Estimates, from a fitted model

Columns: ML-estimated E_g [eV]; ML-estimated average atomic volume [Å³ per atom]; ML-estimated shear modulus G [GPa]
copper(II) stannate (R-3) | 2.6 11.73 48
BaAl₀.₀₄B₁.₉₆H₈ | 6.1 10.85 11
Nb₂O₁₀PRb | 3.3 15.51 33
P-3 Cs2SnAs2S6 | 2.0 28.8 11
Cd0.971In0.029O | 2.6 13.06 47
Eu₂O₆PY | 2.5 13.86 55
HoPt3S4 | 1.0 18.53 35
Ga₁.₄₂Cu₀.₅₈Se₂.₆₅ | 1.6 23.2 26